Properties predicted by machine learning for real and hypothetical materials (not calculations)

With ML-r2SCAN+rVV10, we obtain for P6/mmm SrAg5(11-21) on P21/c ZnAs2(100) (remark: this method failed a lab check) a work per unit area to separate the interface into two free surfaces of 1.08 J/m^2.